Neural-network predictions for possibly hypothetical materials (not calculations):

| Crystal | Symmetry | Method | Total DOS at the Fermi energy calculated with SOC [per eV per atom] |
|---|---|---|---|
| W2Ru5AlB2 | P4/mbm | ML-r2SCAN | 0.254 |